Estimates, from a fitted model

For each compound: ML-estimated E_g [eV]; ML-estimated atomic volume [Å³]; ML-estimated formation enthalpy [eV/atom]
K1.4Cs0.6PtI6 | 1.31, 39.2, -0.86
Be3Fe2Si6O18 [#192] | 4.03, 11.48, -2.88
Cd0.2Ga0.78Sb0.8S0.22 | 0.84, 27.6, -0.31
Ce(InSe2)3 | 1.06, 26.5, -1.03
BVSe2O8 | 2.79, 12.74, -1.62
ZnHg3S2Cl3.99Br0.01 | 2.59, 25.7, -0.81
Li2La2Al2SnS9 | 2.96, 21.6, -1.65
La2SnSe5 | 0.77, 25.6, -1.60